Estimates for ideal, clean interfaces

ML-estimated r2SCAN+rVV10 run on Cr(110) on Ni2B(101) (CuAl2 structure) (remark: this method has passed no lab check, and failed one on pairs that react) finished: separation work = 4.58 J m⁻²